Estimates, from a fitted model

# ML-estimated Vickers hardness [GPa]; ML-estimated volume per atom [Å³/atom]; ML-estimated Young's modulus [GPa]
Hf<sub>3</sub>SiO<sub>8</sub> is 14 10.72 235
DyNiAs is 5.0 18.03 142
LaCuSbO is 4.0 19.66 82
PrB<sub>12</sub> is 34 8.36 444
BaLaAgTe<sub>2</sub>S is 1.9 30.4 58
CdS<sub>0.32</sub>Se<sub>0.68</sub> (P6<sub>3</sub>mc) is 1.0 27.1 45.1
HoMnB4 is 22 9.61 415
Rh<sub>4</sub>Cu<sub>7</sub> is 2.0 12.55 176
AgCuHgSnTe<sub>4</sub> is 1.3 30.8 42.8
N<sub>2</sub>ScW is 20 10.49 415
Bi<sub>1.57</sub>Sb<sub>0.43</sub>Pt is 5.0 24.7 103
MoNiC<sub>2</sub> is 15 9.50 349
TbGe₂Pd₂ is 3.6 17.98 111
BaCd<sub>3</sub> is 1.5 28.2 47.8
Cd0.9Hg0.1S is 1.2 25.1 47.6
In<sub>2</sub>SAs is 2.7 26.6 50